amorphous AlHfOxNy (Al:Hf = 59:41, O:N = 60:40) by ML-r²SCAN with HSE06's shift (remark: a learned potential made the glass; this method failed a lab check) -> predicted Tauc gap 3.9 eV
amorphous Zr0.68Ti0.32O2 by ML-r²SCAN with HSE06's shift (remark: a learned potential made the glass; this method failed a lab check) -> predicted Tauc gap 4.3 eV
amorphous Zr0.14As0.14Te0.27Se0.45 by ML-r²SCAN with HSE06's shift (remark: a learned potential made the glass; this method failed a lab check) -> predicted Tauc gap 1.1 eV
amorphous Al56Hf25Si12Zr7 oxide by ML-r²SCAN with HSE06's shift (remark: a learned potential made the glass; this method failed a lab check) -> predicted Tauc gap 5.8 eV